Surrogate-model predictions

cubic indium(III) phosphide (F-43m, no. 216), Re incorporated on the In sublattice neighboring Si incorporated on the In sublattice (ReIn–SiIn)
functional: surrogate HSE06
binding energy Eb (positive means attraction) for neutral defects: 0 eV

cubic diamond (carbon), S substitutional neighboring N in an interstitial position (S_C–N_i)
functional: ML-HSE06
binding energy Eb (positive means attraction) for S_C[+] + N_i[-] -> (S_C–N_i)[0]: 3.22 eV

monoclinic zirconium oxide (P2_1/c, no. 14), Sr incorporated on the Zr sublattice neighboring Fe in an interstitial position (Sr_Zr–Fe_i)
functional: ML-estimated HSE06
binding energy Eb (positive means attraction) for Sr_Zr[2-] + Fe_i[3+] -> (Sr_Zr–Fe_i)[+]: 1.7 eV

wurtzite aluminum nitride (P6_3mc, no. 186), Sn incorporated on the Al sublattice neighboring Y incorporated on the Al sublattice (SnAl–YAl)
functional: ML-predicted HSE06
binding energy Eb (positive means attraction) for neutral defects: 0.18 eV

hexagonal gallium(III) nitride, I incorporated on the N sublattice neighboring Zn incorporated on the Ga sublattice (IN–ZnGa)
functional: ML-predicted HSE06
binding energy Eb (positive means attraction) for neutral defects: 3.94 eV

alpha-aluminium oxide (R-3c, no. 167), Al-site vacancy neighboring an Al-site vacancy (VAl–VAl)
functional: estimated HSE06
binding energy Eb (positive means attraction) for V_Al[0] + V_Al[+] -> (V_Al–V_Al)[+]: 1.28 eV

diamond-cubic germanium, Ga substitutional neighboring Cl in an interstitial position (Ga_Ge–Cl_i)
functional: ML-predicted HSE06
binding energy Eb (positive means attraction) for EF at midgap: 0.68 eV

cubic scandium(III) oxide, Be incorporated on the Sc sublattice neighboring Ti incorporated on the Sc sublattice (BeSc–TiSc)
functional: ML-HSE06
binding energy Eb (positive means attraction) for Be_Sc[-] + Ti_Sc[-] -> (Be_Sc–Ti_Sc)[2-]: 0.07 eV

monoclinic gallia, S incorporated on the O sublattice neighboring Si incorporated on the O sublattice (SO–SiO)
functional: surrogate HSE06
binding energy Eb (positive means attraction) for S_O[2+] + Si_O[4+] -> (S_O–Si_O)[6+]: -0.99 eV

bixbyite In2O3 (Ia-3), In on O's site next to interstitial Ni
functional: surrogate HSE06
binding energy Eb (positive means attraction) for EF at midgap: -1.2 eV

monoclinic hafnium dioxide (P2_1/c, no. 14), Ca incorporated on the Hf sublattice neighboring Mo incorporated on the Hf sublattice (CaHf–MoHf)
functional: estimated HSE06
binding energy Eb (positive means attraction) for Ca_Hf[2-] + Mo_Hf[2+] -> (Ca_Hf–Mo_Hf)[0]: 1.17 eV

β-silicon nitride (P6_3/m, no. 176), Mn incorporated on the Si sublattice neighboring a Si-site vacancy (MnSi–VSi)
functional: ML-predicted HSE06
binding energy Eb (positive means attraction) for Mn_Si[+] + V_Si[-] -> (Mn_Si–V_Si)[0]: 1.73 eV

antiferrodistortive strontium titanium oxide, Hf incorporated on the Sr sublattice neighboring Sc incorporated on the Ti sublattice (HfSr–ScTi)
functional: ML-estimated HSE06
binding energy Eb (positive means attraction) for EF at midgap: 0.08 eV

cubic Y2O3 (Ia-3), Zr on Y's site next to interstitial Li
functional: surrogate HSE06
binding energy Eb (positive means attraction) for Zr_Y[0] + Li_i[+] -> (Zr_Y–Li_i)[+]: 0.21 eV

zinc blende aluminum arsenide (F-43m, no. 216), Ti incorporated on the Al sublattice neighboring F in an interstitial position (Ti_Al–F_i)
functional: ML-predicted HSE06
binding energy Eb (positive means attraction) for neutral defects: 1.56 eV

4H-SiC (P63mc), Mg on Si's site next to interstitial Be
functional: ML-estimated HSE06
binding energy Eb (positive means attraction) for Mg_Si[2-] + Be_i[2+] -> (Mg_Si–Be_i)[0]: 3.25 eV

rutile germanium oxide, In incorporated on the Ge sublattice neighboring an O-site vacancy (InGe–VO)
functional: ML-HSE06
binding energy Eb (positive means attraction) for EF at the VBM: 0.8 eV

periclase (magnesia), Br incorporated on the O sublattice neighboring an O-site vacancy (BrO–VO)
functional: ML-predicted HSE06
binding energy Eb (positive means attraction) for neutral defects: 0.77 eV

zincite (zinc(II) oxide), C incorporated on the Zn sublattice neighboring F incorporated on the O sublattice (CZn–FO)
functional: ML-HSE06
binding energy Eb (positive means attraction) for neutral defects: 0.95 eV

tetragonal rutile stannic oxide, Ga incorporated on the Sn sublattice neighboring Cl in an interstitial position (Ga_Sn–Cl_i)
functional: ML-predicted HSE06
binding energy Eb (positive means attraction) for Ga_Sn[0] + Cl_i[+] -> (Ga_Sn–Cl_i)[+]: 1.17 eV

rhombohedral lanthanum aluminum oxide (R-3c, no. 167), Sn incorporated on the La sublattice neighboring interstitial O (Sn_La–O_i)
functional: ML-estimated HSE06
binding energy Eb (positive means attraction) for Sn_La[-] + O_i[2-] -> (Sn_La–O_i)[3-]: 0.47 eV

cubic BAs (F-43m), Ca on B's site next to Zr on B's site
functional: ML-predicted HSE06
binding energy Eb (positive means attraction) for EF at midgap: 0.51 eV

diamond cubic Si (Fd-3m), interstitial Fe next to interstitial Na
functional: surrogate HSE06
binding energy Eb (positive means attraction) for EF at the CBM: 0.15 eV

hafnium orthosilicate (I4_1/amd, no. 141), As incorporated on the Si sublattice neighboring a Si-site vacancy (AsSi–VSi)
functional: ML-HSE06
binding energy Eb (positive means attraction) for As_Si[+] + V_Si[4-] -> (As_Si–V_Si)[3-]: 1.19 eV

Cu2O (Pn-3m), vacancy of O next to interstitial Mn
functional: surrogate HSE06
binding energy Eb (positive means attraction) for V_O[0] + Mn_i[2+] -> (V_O–Mn_i)[2+]: 0.63 eV

anatase titania (I4_1/amd, no. 141), P incorporated on the Ti sublattice neighboring K in an interstitial position (P_Ti–K_i)
functional: ML-HSE06
binding energy Eb (positive means attraction) for P_Ti[+] + K_i[+] -> (P_Ti–K_i)[2+]: 0.19 eV

sinoite (disilicon dinitride oxide), Y incorporated on the Si sublattice neighboring Ni in an interstitial position (Y_Si–Ni_i)
functional: surrogate HSE06
binding energy Eb (positive means attraction) for Y_Si[-] + Ni_i[+] -> (Y_Si–Ni_i)[0]: 1.42 eV

ordered Hf0.5Zr0.5O2 (Pc, no. 7), In incorporated on the Zr sublattice neighboring Sr incorporated on the Zr sublattice (InZr–SrZr), ordered alloy phase
functional: surrogate HSE06
binding energy Eb (positive means attraction) for In_Zr[0] + Sr_Zr[2+] -> (In_Zr–Sr_Zr)[2+]: 0.35 eV

A-lanthanum(III) oxide, Br incorporated on the O sublattice neighboring Ga incorporated on the O sublattice (BrO–GaO)
functional: ML-HSE06
binding energy Eb (positive means attraction) for Br_O[+] + Ga_O[2-] -> (Br_O–Ga_O)[-]: 0.83 eV

zinc-blende GaSb (F-43m), Cu on Ga's site next to Si on Sb's site
functional: ML-HSE06
binding energy Eb (positive means attraction) for Cu_Ga[0] + Si_Sb[-] -> (Cu_Ga–Si_Sb)[-]: 0.01 eV

zinc blende cadmium telluride (F-43m, no. 216), N incorporated on the Te sublattice neighboring K in an interstitial position (N_Te–K_i)
functional: estimated HSE06
binding energy Eb (positive means attraction) for N_Te[-] + K_i[+] -> (N_Te–K_i)[0]: 0.48 eV

2H-molybdenum(IV) sulfide (P6_3/mmc, no. 194), Na incorporated on the Mo sublattice neighboring Se incorporated on the S sublattice (NaMo–SeS)
functional: ML-predicted HSE06
binding energy Eb (positive means attraction) for neutral defects: 0.25 eV